Estimates, from a fitted model

compound | ML-estimated elastic constant c12 [GPa]
Cd0.85Zn0.15O, 110
Cd2Si, 41.6
TiCo2Ge0.06Sn0.94, 131
Hf3In, 84
MoNbZn, 130
Tm1.7Ho0.3O3, 107
ordered Al0.8Ga1.2S3, 18.9
Fe2Pd3, 115
Ba0.75Ca0.25Cl2, 19.7
BaTl2Cl8, 12.7
Zr1.03Se1.92S0.08, 24.7
SrS0.864Se0.096, 22.5
FTeV, 40.6
Mn2.86Ni0.14In, 57
Zn0.26Cd0.74S, 53
Al0.8Ni0.0632Co6.2568Ti0.88, 142